Estimated by a model fitted to DFT

formula	functional	remark	ideal work of separation (W_sep) [J/m²]
CoSn(20-21) on a Ti6Ge5(110) substrate	ML-estimated r2SCAN+rVV10	-	3.57
VN(100) on a NdHg(111) substrate	ML-estimated r2SCAN+rVV10	-	1.77
Mo(110) on a CaF2(111) substrate	ML-estimated r2SCAN+rVV10	this method failed a lab check: work of separation	0.54
BiTi8O7(010) on an AlTi4N3(0001) substrate	ML-estimated r2SCAN+rVV10	-	3.35
LaPb3(100) on a PtS(001) substrate	ML-estimated r2SCAN+rVV10	this method failed a lab check: work of separation	1.55
P6/mmm ZrB2(10-11) on I-42m Cu2CdGeTe4(001)	ML-estimated r2SCAN+rVV10	this method failed a lab check: work of separation	1.64
V3Si(110) on a Sc5Si3(10-10) substrate	ML-estimated r2SCAN+rVV10	-	3.78
Ni3N(0001) on a fcc Co(111) substrate	ML-estimated r2SCAN+rVV10	-	4.33